# Approximate values from a learned model for known or invented materials (not calculations)

[ML-r2SCAN+U] cubic double perovskite Ba2ZnUO6(111) surface: ionization energy = 4.69 eV
[ML-DFT-r2SCAN] BAl3N4(010) surface (space group Cm): ionization energy = 5.50 eV
[ML-r2SCAN+rVV10] BaBi2Te4 (space group R-3m), (01-15) surface: ionization energy = 4.88 eV
[ML-r2SCAN+D4] MgSnP2 (space group P-1), (110) surface: ionization energy = 5.45 eV
[ML-r2SCAN+rVV10] Th2N2Te(001) surface (space group P42/nmc): ionization energy = 6.04 eV
[ML-r2SCAN+rVV10] Cs2PbO2(01-1) surface (space group P-1): ionization energy = 2.94 eV
[ML-r2SCAN+rVV10] GaSbO4(110) surface (space group Pna21): ionization energy = 7.76 eV
[ML-r2SCAN+rVV10] Sr10In2AgBS14(100) surface (space group P41212): ionization energy = 4.29 eV
[ML-r2SCAN+U] HgNi2Br6(10-11) surface (space group P-31m): ionization energy = 6.79 eV
[ML-DFT-r2SCAN] Cs2PdRbI5(001) surface (space group P4/mmm): ionization energy = 4.76 eV
[ML-DFT-r2SCAN] Na2ZnI4(001) surface (space group I-4): ionization energy = 6.78 eV
[ML-r2SCAN+rVV10] beta-CaB4O7(010) surface: ionization energy = 6.62 eV
[ML-DFT-r2SCAN] HgMgSe2(0001) surface (space group R3m): ionization energy = 5.96 eV
[ML-DFT-r2SCAN] Zn3BeS4 (space group R3m), (01-18) surface: ionization energy = 6.33 eV
[ML-r2SCAN+rVV10] Ba2AuAs (space group R3m), (01-12) surface: ionization energy = 3.01 eV
[ML-r2SCAN+rVV10] CaY2ZrTe6(10-11) surface (space group R-3m): ionization energy = 5.21 eV
[ML-r2SCAN+rVV10] K2Pt(CAs)6(10-10) surface (space group P-31m): ionization energy = 4.85 eV
[ML-r2SCAN+rVV10] SrNdGaO4(110) surface (space group I4mm) (remark: 4f levels left out): ionization energy = 6.03 eV
[ML-r2SCAN+rVV10] Sr8Ca12Te15Se2S3(01-1) surface (space group P1): ionization energy = 4.76 eV
[ML-DFT-r2SCAN] Y2Se3 (space group Ia-3), (111) surface: ionization energy = 5.77 eV
[ML-DFT-r2SCAN] Na2CaHfTe4 (space group P2/m), (111) surface: ionization energy = 4.84 eV
[ML-r2SCAN+rVV10] K7La8SbSe18 (space group P2/m), (101) surface: ionization energy = 4.68 eV
[ML-r2SCAN+rVV10] Ra2ThTl8Te3Se14(010) surface (space group Pc): ionization energy = 4.75 eV
[ML-r2SCAN+U+rVV10] K3Mn2Cl7(213) surface (space group I4/mmm): ionization energy = 6.00 eV